Machine-learning estimates, not calculations

{"compound": "Cmc21 Cs2Se3(110) on C2/c LaNbO4(22-1)", "method": "ML-r2SCAN+rVV10", "separation work [J/m²]": 0.62}
{"compound": "CoSn₂(110) (I4/mcm)/Cs₂PtC₂(101̄0) (P3̄m1) junction", "method": "ML-r2SCAN+rVV10", "remark": "this method failed a lab check: work of separation", "separation work [J/m²]": 0.53}
{"compound": "R-3c AlF3(10-11) on P-3m1 MgO2H2(0001)", "method": "ML-r2SCAN+rVV10", "separation work [J/m²]": 0.33}
{"compound": "SrHfO₃(001) (Pnma)/PbS(110) (Fm3̄m) junction", "method": "ML-r2SCAN+rVV10", "separation work [J/m²]": 1.13}
{"compound": "TaAs(101) (I4₁md)/TaP(101) (I4₁md) junction", "method": "ML-r2SCAN+rVV10", "separation work [J/m²]": 3.75}
{"compound": "Mo₂B(101) (I4/mcm)/Ag(111) (Fm3̄m) junction", "method": "ML-r2SCAN+rVV10", "separation work [J/m²]": 2.69}
{"compound": "BaMoO₃(100) (Pm3̄m)/LaSn₃(110) (Pm3̄m) junction", "method": "ML-r2SCAN+rVV10", "separation work [J/m²]": 1.83}
{"compound": "SiO₂(001) (I4̄2d)/Ca₂ZnN₂(001) (I4/mmm) junction", "method": "ML-r2SCAN+rVV10", "separation work [J/m²]": 2.74}
{"compound": "Fm-3m TiN(100) on Fm-3m Co(100)", "method": "ML-r2SCAN+rVV10", "separation work [J/m²]": 2.58}
{"compound": "TmMg(100) (Pm3̄m)/Pm(0001) (P6₃/mmc) junction", "method": "ML-r2SCAN+rVV10", "separation work [J/m²]": 2.04}
{"compound": "TiS₂(0001) (P3̄m1)/MgF₂(100) (P4₂/mnm) junction", "method": "ML-r2SCAN+rVV10", "separation work [J/m²]": 0.23}
{"compound": "TbHg(110) (Pm3̄m)/CaCl₂(010) (Pnnm) junction", "method": "ML-r2SCAN+rVV10", "remark": "this method failed a lab check: work of separation", "separation work [J/m²]": 0.54}
{"compound": "Mg₃NF₃(100) (Pm3̄m)/BeTe(100) (F4̄3m) junction", "method": "ML-r2SCAN+rVV10", "separation work [J/m²]": 1.51}
{"compound": "W(110) (Pm3̄n)/Th₂N₂Te(101) (I4/mmm) junction", "method": "ML-r2SCAN+rVV10", "remark": "this method failed a lab check: work of separation", "separation work [J/m²]": 2.65}
{"compound": "HfB₂(112̄0) (P6/mmm)/BeSe(110) (F4̄3m) junction", "method": "ML-r2SCAN+rVV10", "remark": "this method failed a lab check: work of separation", "separation work [J/m²]": 1.69}
{"compound": "Pm-3m LuMg(111) on P63/mmc Zn(0001)", "method": "ML-r2SCAN+rVV10", "separation work [J/m²]": 2.37}
{"compound": "Pb₂ZrTiO₆(100) (I4mm) [perovskite (110)]/CaS(100) (Fm3̄m) junction", "method": "ML-r2SCAN+rVV10", "separation work [J/m²]": 1.01}
{"compound": "FeNi₃(100) (Pm3̄m)/SrZn₂P₂(0001) (P3̄m1) junction", "method": "ML-r2SCAN+rVV10", "remark": "this method failed a lab check: work of separation", "separation work [J/m²]": 2.68}
{"compound": "rutile-type SiO₂(100) with a Sr(001) overlayer", "method": "ML-r2SCAN+rVV10", "remark": "this method failed a lab check: a work of adhesion's change between two substrates", "ideal work of separation (W_sep) [J/m²]": 0.87}
{"compound": "MoTe₂(0001) (P6₃/mmc)/In₆WO₁₂(123̄1̄) (R3̄) junction", "method": "ML-r2SCAN+rVV10", "separation work [J/m²]": 0.42}
{"compound": "Mo₅Si₃(101) with a Fe(110) overlayer", "method": "ML-r2SCAN+rVV10", "remark": "this method has passed no lab check, and failed one on pairs that react", "ideal work of separation (W_sep) [J/m²]": 4.32}
{"compound": "HoS(100) (Fm3̄m)/CoSn(0001) (P6/mmm) junction", "method": "ML-r2SCAN+rVV10", "separation work [J/m²]": 2}
{"compound": "Ge₂ON₂(100) (Cmc2₁)/K₂O(111) (Fm3̄m) junction", "method": "ML-r2SCAN+rVV10", "separation work [J/m²]": 1.24}
{"compound": "Nb₂C(100) (Pnma)/NiS(112̄0) (R3m) junction", "method": "ML-r2SCAN+rVV10", "separation work [J/m²]": 3.04}
{"compound": "ZrSiO₄(110) (I4₁/amd)/ZnF₂(100) (P4₂/mnm) junction", "method": "ML-r2SCAN+rVV10", "separation work [J/m²]": 2.25}
{"compound": "Ti₉Se₂(010) (Pbam)/PtGe(011) (Pnma) junction", "method": "ML-r2SCAN+rVV10", "separation work [J/m²]": 2.11}
{"compound": "HoMg(110) (Pm3̄m)/Ba₃P₂O₈(0001) (R3̄m) junction", "method": "ML-r2SCAN+rVV10", "remark": "this method failed a lab check: work of separation", "separation work [J/m²]": 0.66}
{"compound": "HfZrO₄(001) (P1̄) [baddeleyite (001)]/Ca₃Ti₂O₇(110) (Cmc2₁) junction", "method": "ML-r2SCAN+rVV10", "separation work [J/m²]": 2.24}
{"compound": "SrHfO₃(001) (Pnma)/AlGaAs₂(112) (P4̄m2) [zincblende (110)] junction", "method": "ML-r2SCAN+rVV10", "separation work [J/m²]": 1.6}
{"compound": "Ti₂AlC(0001) (P6₃/mmc)/LuS(100) (Fm3̄m) junction", "method": "ML-r2SCAN+rVV10", "separation work [J/m²]": 2.41}
{"compound": "Ti₃AlC₂(0001) (P6₃/mmc)/NbP(103) (I4₁md) junction", "method": "ML-r2SCAN+rVV10", "separation work [J/m²]": 4.24}
{"compound": "HgIn(011̄2) (R3̄m)/Ba₂ZrO₄(001) (I4/mmm) junction", "method": "ML-r2SCAN+rVV10", "remark": "this method failed a lab check: work of separation", "separation work [J/m²]": 0.76}